# A fitted model's guesses for materials that may not exist

rhombohedral In3ScS6 [R-3], (10-10)-oriented surface; ML-r2SCAN+rVV10; surface energy σ: 0.61 J/m²
amorphous Si49Sr40Ta11 oxynitride with 15% N; ML-r2SCAN meta-GGA (remark: a learned potential made the glass); estimated gap with tail states: 3.43 eV
monoclinic Sr4Mg3Ga5O16 [C2/m], (111)-oriented surface; ML-r2SCAN meta-GGA; surface energy σ: 1.03 J/m²
triclinic C10H9N3OCr [P-1]; ML-HSE06 hybrid DFT; estimated band gap: 3.51 eV
orthorhombic HgPbP14 [Pnma]; ML-r2SCAN meta-GGA; estimated band gap: 1.61 eV
Mg10Sc3MnGa [I4/mmm]; ML-r2SCAN meta-GGA; elastic shear modulus: 29.4 GPa
Fm-3m Pt(110) on P-6m2 InSe(0001); ML-r2SCAN+rVV10 with HSE06 band edges (remark: this method failed a lab check); Schottky barrier to the conduction band: 0.14 eV
amorphous Al2O3–Zr3Mn interface; ML-r2SCAN meta-GGA (remark: a learned potential made the glass; this method failed a lab check); effective work function (EWF): 3.65 eV
rhombohedral Fe3Pd2Al3 [R3m], (0001)-oriented surface; an ML model of the study of adsorption in HSE06 (starting from r2SCAN's structures); E_ads(S) from HSE06: -1.27 eV
cubic BN [F-43m], interstitial hydrogen atom; ML-HSE06 hybrid DFT (remark: further charges may be stable); (+/0) defect level above the top of the valence band: 3.85 eV
amorphous HfO2–IrSn interface; ML-r2SCAN meta-GGA (remark: a learned potential made the glass); work per unit area to separate the interface without relaxation: 0.56 J/m²
monoclinic Mg2Bi2O2S3 [C2/m]; ML-r2SCAN meta-GGA (remark: without LO-TO splitting); top zone-centre optical mode: 558 1/cm
FeCl2 in bilayer form; ML-r2SCAN+rVV10 (remark: this method failed a lab check); separation work: 0.207 J/m²
orthorhombic SrAu10In [Pmmm], (011)-oriented surface; ML-r2SCAN meta-GGA; surface energy σ: 0.77 J/m²
triclinic Tl3CuSe2 [P1]; ML-r2SCAN and r2SCAN+rVV10; ε(0): 33.0
amorphous Si9S91; ML-r2SCAN+D3 (remark: a learned potential made the glass); energy of formation (E_form): -0.15 eV per atom